ML estimates for known or invented materials (not first-principles results).

formula	space group	system	method	remark	result
Ba4MgZnSi2Te6S2	P63mc	Cr on Zn's site, in the growth that favours it most	ML-r2SCAN with HSE06 band edges	further charges may be stable	defect formation energy at mid-gap 0.80 eV
Y3Sc5O12	No. 230	zirconium substituting for yttrium, in the growth that favours it most	ML-r2SCAN with HSE06 band edges	further charges may be stable	defect formation energy at mid-gap -1.16 eV
AlTaO4	No. 60	silicon substituting for aluminum	an ML model of the study of a defect (r2SCAN, against HSE06's band edges, with one trapped carrier's self-interaction removed)	further charges may be stable	defect formation energy E_f (E_F at midgap, most favorable chemical potentials) -0.76 eV
MgTiO3	No. 148	sodium interstitial, in the growth that favours it most	ML-r2SCAN with HSE06 band edges	further charges may be stable	defect formation energy at mid-gap 0.49 eV
Na3Li3Sc2F12 garnet	-	chlorine interstitial	an ML model of the study of a defect (r2SCAN, against HSE06's band edges, with one trapped carrier's self-interaction removed)	further charges may be stable	defect formation energy E_f (E_F at midgap, most favorable chemical potentials) 2.27 eV
AgIn3As2Te2	No. 115	hydrogen interstitial	an ML model of the study of a defect (r2SCAN+rVV10, against HSE06's band edges)	further charges may be stable	defect formation energy E_f (E_F at midgap, most favorable chemical potentials) 1.41 eV
CsSmSiS4	No. 19	nitrogen substituting for sulfur, in the growth that favours it most	ML-r2SCAN+rVV10 with HSE06 band edges	further charges may be stable	defect formation energy at mid-gap 1.85 eV
Ga7BN8	Cm	Co on Ga's site, in the growth that favours it most	ML-r2SCAN with HSE06 band edges	further charges may be stable	defect formation energy at mid-gap 1.98 eV
RaSnSe3	No. 62	interstitial selenium, in the growth that favours it most	ML-r2SCAN+rVV10 with HSE06 band edges	further charges may be stable	defect formation energy at mid-gap 1.39 eV
Cu2CdGeTe2S2	No. 5	gadolinium substituting for cadmium, in the growth that favours it most	ML-r2SCAN with HSE06 band edges	further charges may be stable	defect formation energy at mid-gap 1.35 eV
InSe	P63/mmc	interstitial F	an ML model of the study of a defect (r2SCAN+rVV10, against HSE06's band edges)	further charges may be stable	defect formation energy E_f (E_F at midgap, most favorable chemical potentials) 0.72 eV
CaTiSiO5	No. 15	hydrogen interstitial, in the growth that favours it most	ML-r2SCAN with HSE06 band edges	further charges may be stable	defect formation energy at mid-gap -0.24 eV
Pb2SbI	R-3m	interstitial P	an ML model of the study of a defect (r2SCAN+rVV10, against HSE06's band edges)	further charges may be stable	defect formation energy E_f (E_F at midgap, most favorable chemical potentials) 1.69 eV
Lu2Si2S7	No. 12	gallium substituting for silicon, in the growth that favours it most	ML-r2SCAN with HSE06 band edges	further charges may be stable	defect formation energy at mid-gap 0.32 eV
Mg3Hg3Te3Se2S	P3m1	interstitial H	an ML model of the study of a defect (r2SCAN, against HSE06's band edges)	further charges may be stable	defect formation energy E_f (E_F at midgap, most favorable chemical potentials) 1.20 eV
pseudobrookite-type Ga2TiO5	-	vacancy on the gallium sublattice, in the growth that favours it most	ML-r2SCAN with HSE06 band edges	further charges may be stable	defect formation energy at mid-gap 2.97 eV
WSe2	No. 194	zinc interstitial	an ML model of the study of a defect (r2SCAN+rVV10, against HSE06's band edges)	further charges may be stable	defect formation energy E_f (E_F at midgap, most favorable chemical potentials) 2.91 eV
LiGeSiP3	Cm	Co on Ge's site, in the growth that favours it most	ML-r2SCAN with HSE06 band edges	further charges may be stable	defect formation energy at mid-gap 2.13 eV
SrCuScSe3	No. 11	cadmium substituting for copper, in the growth that favours it most	ML-r2SCAN with HSE06 band edges	further charges may be stable	defect formation energy at mid-gap 0.84 eV
Y3ScO6	Ia-3	O vacancy, in the growth that favours it most	ML-r2SCAN with HSE06 band edges	further charges may be stable	defect formation energy at mid-gap -1.46 eV
SiO2	No. 60	interstitial oxygen, in the growth that favours it most	ML-r2SCAN with HSE06 band edges	further charges may be stable	defect formation energy at mid-gap 6.01 eV
LiBeGa3As4	I222	As on Ga's site, in the growth that favours it most	ML-r2SCAN+rVV10 with HSE06 band edges	further charges may be stable	defect formation energy at mid-gap 1.54 eV
Zr3GeO8	No. 121	copper interstitial	an ML model of the study of a defect (r2SCAN, against HSE06's band edges)	further charges may be stable	defect formation energy E_f (E_F at midgap, most favorable chemical potentials) 3.31 eV
Ga3IO8	No. 65	zinc substituting for gallium, in the growth that favours it most	ML-r2SCAN with HSE06 band edges	further charges may be stable	defect formation energy at mid-gap 1.42 eV
Mg2CdSe3	Cc	V on Cd's site, in the growth that favours it most	ML-r2SCAN+rVV10 with HSE06 band edges	further charges may be stable	defect formation energy at mid-gap 0.95 eV
Mg4Te3Se	No. 146	interstitial selenium, in the growth that favours it most	ML-r2SCAN+rVV10 with HSE06 band edges	further charges may be stable	defect formation energy at mid-gap 1.84 eV
Cd4Zr3TiO12	P1	H on O's site, in the growth that favours it most	ML-r2SCAN with HSE06 band edges	further charges may be stable	defect formation energy at mid-gap 0.11 eV
Ba2SiO4	No. 14	cobalt substituting for oxygen, in the growth that favours it most	ML-r2SCAN with HSE06 band edges	further charges may be stable	defect formation energy at mid-gap 2.24 eV
MoTe2	No. 194	hafnium substituting for molybdenum, in the growth that favours it most	ML-r2SCAN+rVV10 with HSE06 band edges	further charges may be stable	defect formation energy at mid-gap 1.19 eV
Ce4CuO9	Fmmm	F on O's site, in the growth that favours it most	ML-r2SCAN with HSE06 band edges	further charges may be stable	defect formation energy at mid-gap -0.32 eV
Fe2TiSi	Fm-3m	interstitial H, in the growth that favours it most	ML-r2SCAN with HSE06 band edges	further charges may be stable	defect formation energy at mid-gap 2.21 eV
K3Fe2GaO6	No. 4	nitrogen substituting for oxygen, in the growth that favours it most	ML-r2SCAN with HSE06 band edges	further charges may be stable	defect formation energy at mid-gap 2.30 eV